GeO32Ti15 in P-4m2 / ML-r²SCAN / mean electron mass: 1.62 m_e
I4/mcm SrS2(001) on P42/m PdS(001) / ML-r2SCAN+rVV10 with HSE06 band edges / valence offset (film less substrate): 0.35 eV
Li3O4U in I4/mmm / ML-r²SCAN / hole mass: 24.6 m_e
2L-Bi2TeSe2 / ML-r2SCAN+rVV10 (remark: this method failed a lab check) / work of separation: 0.291 J/m²
O8Th3Zr in P-1 / ML-r²SCAN / predicted band gap: 4.53 eV
interface of In0.8125Al0.1875As0.5625P0.4375 with In0.5Al0.1875Ga0.3125As, pseudomorphic on GaAs(001) / ML-HSE06 with spin–orbit coupling (remark: this method failed a lab check) / hole barrier from the first layer into the second: -0.14 eV
Cu4P8Si in I4_1/a, C substitutional on P (C(P)) / ML-DD-RSH-CAM (remark: further charges may be stable) / transition level above valence band (0/-1): 0.16 eV
bilayer MgAl2Te4 / ML-r2SCAN+rVV10 (remark: this method failed a lab check) / work of separation: 0.226 J/m²
amorphous Te60Hf34Zn6 oxide / ML-r2SCAN+rVV10 (remark: a learned potential made the glass) / Young's modulus: 62 GPa
Mn4Ni3 in I4/mmm / ML-r²SCAN / energy of formation: -0.20 eV/atom
1L InSe contacted by TiN (100) / ML-r2SCAN+rVV10 / unrelaxed work of separation: 0.60 J/m²
Sn in I41/amd, dilute Ge solute / ML-r²SCAN / heat of solution from its element: 0.47 eV
Nb2NiPtS6 in P1 / ML-r2SCAN+rVV10 / predicted band gap: 0.00 eV
Fr6H5F in C2/m / ML-r²SCAN / energy of formation: -0.59 eV/atom
PdSiSr in P2_13 / ML-r²SCAN / bulk modulus: 74 GPa
La2Pt4PdSn3 in P-4m2 / ML-r²SCAN / plasma frequency: 3.87 eV